Surrogate-model predictions

{"formula": "beta-Si3N4", "case": "pair made of a Ba substitutional on Si and a C substitutional on N", "xc": "ML-HSE06", "remark": "shallow levels aren't counted", "(0/-) charge transition level above the VBM [eV]": 1.94}